Estimates, from a fitted model

For each compound: ML-estimated room-temperature thermal conductivity [W/(cm K)]; ML-estimated point of fusion [K]
Rb7O (rubidium oxide) 0.242, 427
CuTi2O5 (copper titanium oxide) 0.0376, 1794
Rb3Pb4Br11 (rubidium lead bromide) 0.00313, 688
FeOSbS2 0.0224, 989
NdGa0.2Bi1.8ClO4 0.0132, 1424
I4Se 0.0062, 382
Nd4 O12 Si3 0.0188, 2017
Bi1 S8 Se4 0.0093, 533
Cs2 Ge1 P2 0.0125, 982
Ge1 Lu2 Se4 0.0120, 1511
LiLu0.36Y0.64F4 (lithium lutetium yttrium fluoride) 0.0429, 1129
Ta0.91V0.09S2 (tantalum vanadium sulfide) 0.069, 1562
Bi0.65Yb1.35Si2O7 0.0313, 1913
YCuSb (yttrium copper antimonide) 0.0459, 1698
MnTe3Pb 0.0075, 929
Be3Mo2O9 0.0389, 1195
ZrSe (zirconium selenide) 0.063, 2230
CrC0.02B1.98 0.402, 2433
EuCuSe (europium copper selenide) 0.0200, 1495
TiWO5 0.0305, 1523
tetragonal CsAlTe2 (cesium aluminum telluride) (space group I4/mcm) 0.0097, 1103
germanous oxide 0.064, 1023
Zn3As2Pb2S8 0.0081, 986
Er1 Eu1 Te1 0.0160, 1820
K6Zn6Cu3Sb8 (potassium zinc copper antimonide) 0.0146, 957
intermetallic TbBe13 0.488, 1915
As1 Ce1 O1 Sb1 0.0199, 1599
Al4AsN3 0.162, 2158
orthorhombic TbLaSe3 (terbium lanthanum selenide) (space group Pnma) 0.0110, 1828
LiY0.97Er0.03F4 (lithium yttrium erbium fluoride) 0.053, 1098
SmRu4As12 (samarium ruthenium arsenide) 0.0318, 1530
Ni4 P12 Se1 0.085, 1201